Machine-learning estimates, not calculations

When Na incorporated on the In sublattice next to W incorporated on the In sublattice in monoclinic IGZO in No. 10 (an ordered alloy) is calculated with estimated HSE06, the binding energy (positive if they attract) (Na_In(-1) + W_In(+3) → Na_In–W_In(+2)) is 1.49 eV.

We ran ML-HSE06 on Ta incorporated on the Hf sublattice next to Te incorporated on the O sublattice in monoclinic hafnia in No. 14 (remark: shallow levels aren't counted) and found that its transition level below conduction band (-1/-3) is 0.11 eV.

When Be incorporated on the Al sublattice next to a N interstitial in w-aluminum nitride is calculated with ML-estimated HSE06 (remark: shallow levels aren't counted), the transition level above valence band (+2/+1) is 1 eV.

When interstitial Ge diffusion in bixbyite indium(III) oxide in No. 206 (doubly positive) is calculated with ML-estimated r2SCAN, the migration barrier is 1.34 eV.

When a substitutional Bi atom next to a substitutional vanadium atom in diamond cubic silicon in No. 227 is calculated with surrogate HSE06, the binding energy (positive if they attract) (Bi_Si(+1) + vanadium_Si(+1) → Bi_Si–vanadium_Si(+2)) is -0.05 eV.

When C on O's site next to interstitial Mn in wurtzite ZnO in P63mc is calculated with ML-estimated HSE06 (remark: shallow levels aren't counted), the transition level above valence band (+3/+2) is 0.99 eV.

We ran ML-estimated HSE06 on P incorporated on the Ge sublattice next to Cr in an interstitial position in alpha-quartz germania in No. 152 and found that its binding energy (positive if they attract) (between neutral defects) is 1.63 eV.

When Na on La's site next to Nb on La's site in rhombohedral LaAlO3 in R-3c is calculated with ML-predicted HSE06, the binding energy (positive if they attract) (Na_La(0) + Nb_La(+2) → Na_La–Nb_La(+2)) is 0.41 eV.

When diffusion of the I_O-V_O complex in zircon-type hafnium silicate in No. 141 (singly positive) is calculated with ML-predicted HSE06, the migration barrier is 4.42 eV.

When In incorporated on the W sublattice next to Sn incorporated on the W sublattice in 2H-tungsten diselenide is calculated with ML-estimated HSE06, the binding energy (positive if they attract) (In_W(-2) + Sn_W(-1) → In_W–Sn_W(-3)) is -0.67 eV.

When Sn on Si's site next to interstitial K in Si2N2O in Cmc21 is calculated with ML-estimated HSE06 (remark: shallow levels aren't counted), the transition level above valence band (+1/-1) is 3.93 eV.

We ran ML-estimated HSE06 on Cl incorporated on the Si sublattice next to Mn in an interstitial position in 4H-silicon carbide (remark: shallow levels aren't counted) and found that its transition level above valence band (+2/+1) is 1.27 eV.